Estimates, from a fitted model

Columns: ML-estimated band gap [electron volts]; ML-estimated bulk modulus [GPa]
CdSn₀.₉₅Si₀.₀₅P₂, 1.3 66
calcium yttrium fluoride Ca₀.₈Y₀.₂F₂.₂₈, 10.7 80
SrS₀.₈₄Mo₀.₁₆O₄, 4.0 62
cesium rubidium zinc sulfide Cs₁.₈Rb₀.₂ZnS₂, 3.9 22
RbSm0.01Lu0.99S2, 4.0 49
zinc calcium oxide Zn₀.₈₃Ca₀.₁₇O, 3.5 120
Bi₂CuS₀.₁₆Se₃.₈₄O₁₂, 2.6 38
vanadium scandium molybdenum oxide VSc₂Mo₃O₁₂, 1.3 120
lutetium gallium bismuth sulfide Lu₁₀Ga₂Bi₆S₂₇, 1.5 58
O₀.₀₂Pd₀.₉₈S, 1.0 120
In₀.₈Er₀.₂GaCu₂Te₄ [I4̄2m], 1.1 46
barium calcium osmium oxide BaCa₂OsO₆, 0.71 120
lithium indium gallium telluride LiIn₀.₆Ga₀.₄Te₂, 1.8 29
tin copper sulfide Sn₀.₉₇Cu₀.₀₃S₂, 2.0 31
Cs₂ZnTe₂H₄O₂, 3.0 15
gallium bismuth sulfide Ga₅.₄₆Bi₂₀.₅₄S₃₈, 1.3 45